- amorphous Ge34Sb8As5Se53: an ML model of a learned potential mass density 4.64 g cm⁻³
- gallium-germanium-selenium glass (15 at.% Ga, 13 at.% Ge and 72 at.% Se): an ML model of a learned potential mass density 4.24 g cm⁻³
- Si₁₉.₈La₈Ti₆.₉O₆₅.₃ glass: an ML model of a learned potential mass density 3.55 g cm⁻³
- silicon-arsenic-tellurium-selenium glass (16 at.% Si, 16 at.% As, 54 at.% Te and 14 at.% Se): an ML model of a learned potential mass density 4.64 g cm⁻³
- tantalum-arsenic-tellurium glass (11 at.% Ta, 48 at.% As and 41 at.% Te): an ML model of a learned potential mass density 5.36 g cm⁻³
- antimony-selenium-sulfur glass (8 at.% Sb, 70 at.% Se and 22 at.% S): an ML model of a learned potential mass density 3.90 g cm⁻³
- Si₂₄.₉Al₉.₁La₃.₈O₄₈.₆N₁₃.₇ glass: an ML model of a learned potential mass density 3.06 g cm⁻³
- amorphous Sb28Ge6Se42As24: an ML model of a learned potential mass density 4.95 g cm⁻³
- (Ge₀.₆₁Ti₀.₃₉)O₂ glass: an ML model of a learned potential mass density 3.57 g cm⁻³
- Si₂₀.₉Ta₁₂.₈O₅₁.₈N₁₄.₆ glass: an ML model of a learned potential mass density 4.41 g cm⁻³
- germanium-tellurium-selenium glass (27 at.% Ge, 57 at.% Te and 16 at.% Se): an ML model of a learned potential mass density 5.04 g cm⁻³
- arsenic-antimony-selenium-sulfur glass (28 at.% As, 7 at.% Sb, 60 at.% Se and 5 at.% S): an ML model of a learned potential mass density 4.33 g cm⁻³
- La₂₄.₂Si₁₆.₁O₄₁.₈N₁₇.₉ glass: an ML model of a learned potential mass density 5.19 g cm⁻³
- amorphous Si–Ti–Al–O (29.1 at.% Si, 3.4 at.% Ti, 1 at.% Al and 66.5 at.% O): an ML model of a learned potential mass density 2.22 g cm⁻³
- amorphous Ga34Se66: an ML model of a learned potential mass density 4.47 g cm⁻³
- gallium-germanium-selenium-sulfur glass (16 at.% Ga, 17 at.% Ge, 58 at.% Se and 9 at.% S): an ML model of a learned potential mass density 4.11 g cm⁻³